Machine-learning estimates, not calculations

* B1 NaI(100)/rhombohedral CdCl2(0001): ML-r²SCAN+rVV10 interfacial work of separation 0.2 J m⁻²
* cubic HfW2(110)/tetragonal Pd4Se(100): ML-r²SCAN+rVV10 interfacial work of separation 5.1 J m⁻²
* Pm-3n V3Sb(110) on Ia-3 Sc2O3(110): ML-r²SCAN+rVV10 (remark: this method failed a lab check: work of separation) interfacial work of separation 2.5 J m⁻²
* orthorhombic FeSe2(010)/orthorhombic Rh2S3(010): ML-r²SCAN+rVV10 interfacial work of separation 1.7 J m⁻²
* P63/mmc Re(0001) on P63/mmc LiO(0001): ML-r²SCAN+rVV10 (remark: this method failed a lab check: work of separation) interfacial work of separation 0.9 J m⁻²
* Pm-3m ZrIr3(100) on Pm-3m BaMoO3(100): ML-r²SCAN+rVV10 interfacial work of separation 3.6 J m⁻²
* P63/mmc Ti(10-11) on Fm-3m InTe(111): ML-r²SCAN+rVV10 interfacial work of separation 2.6 J m⁻²
* Pt(111) on MoB2(10−14) (rhombohedral MoB2 structure): ML-r²SCAN+rVV10 (remark: this method has passed no lab check, and failed one on pairs that react) interfacial work of separation 4 J m⁻²
* TiAl(101)–rock salt-structured SrO(110) interface: ML-r²SCAN+rVV10 (remark: this method failed a lab check: a work of adhesion's change between two substrates) interfacial work of separation 2.1 J m⁻²
* Pd(001)–Ru-terminated caesium chloride-structured RuSi(111) interface: ML-r²SCAN+rVV10 (remark: this method has passed no lab check, and failed one on pairs that react) interfacial work of separation 3.6 J m⁻²
* trigonal Sc2C(10-10)/cubic CdTe(110): ML-r²SCAN+rVV10 (remark: this method failed a lab check: work of separation) interfacial work of separation 1.7 J m⁻²
* P63/m Ti3Se4(10-10) on Fd-3m Bi2Ru2O7(110): ML-r²SCAN+rVV10 interfacial work of separation 2.4 J m⁻²
* β-Ta2N(0001)/α-Ti3SiC2(0001): ML-r²SCAN+rVV10 interfacial work of separation 6.2 J m⁻²
* orthorhombic ZrSi(001)/trigonal Ag2F(01-11): ML-r²SCAN+rVV10 interfacial work of separation 2.3 J m⁻²
* hexagonal C(0001)/orthorhombic Zr2Se(010): ML-r²SCAN+rVV10 interfacial work of separation 0.9 J m⁻²
* Pm-3m YAg(100) on Cmcm Pd3Te2(010): ML-r²SCAN+rVV10 interfacial work of separation 3.5 J m⁻²
* orthorhombic YF3(101)/hexagonal PbI2(0001) [4H polytype]: ML-r²SCAN+rVV10 interfacial work of separation 0.2 J m⁻²
* rhombohedral HgIn(10-14)/orthorhombic CsCuO(110): ML-r²SCAN+rVV10 (remark: this method failed a lab check: work of separation) interfacial work of separation 0.5 J m⁻²
* trigonal Co2AlSi2(0001)/tetragonal MoSi2(001): ML-r²SCAN+rVV10 interfacial work of separation 3.3 J m⁻²
* P63/mmc Nb2GaC(0001) on P63/mmc WB2(0001): ML-r²SCAN+rVV10 interfacial work of separation 6.5 J m⁻²
* MAX-phase Ti2AlN(10-10)/zircon-type ZrSiO4(100): ML-r²SCAN+rVV10 (remark: this method failed a lab check: work of separation) interfacial work of separation 0.9 J m⁻²
* Re(0001)–ζ-Fe2N-structured V2C(110) interface: ML-r²SCAN+rVV10 (remark: this method has passed no lab check, and failed one on pairs that react) interfacial work of separation 5 J m⁻²
* orthorhombic Ru2Si(010)/cubic LaRu2(100): ML-r²SCAN+rVV10 interfacial work of separation 3.8 J m⁻²
* cubic Tl2PtCl6(100)/tetragonal ZnP2(001): ML-r²SCAN+rVV10 interfacial work of separation 0.4 J m⁻²